Crystal & Theory & VBO (Li₂O − SiGe) [eV] \\
\hline
film of Li₂O (111) on SiGe (110) & ML-r²SCAN+rVV10 with HSE06 band edges & -1.19 \\